Predictions of a model fitted to DFT for possibly hypothetical materials (not simulated directly).

With ML-HSE06 + spin-orbit coupling, we obtain for InGaN (In content 12.5%)/In$_{0.25}$Al$_{0.125}$Ga$_{0.625}$N grown on Cd$_{0.25}$Zn$_{0.75}$O(10$\bar{1}$0) (remark: this method failed a lab check) a CBO (In$_{0.25}$Al$_{0.125}$Ga$_{0.625}$N relative to In$_{0.125}$Ga$_{0.875}$N) of -0.10 eV.

With ML-r²SCAN+rVV10 with HSE06 band edges, we obtain for CuAu(101) on top of SrSnO$_3$(001) an electron barrier height of 0.61 eV.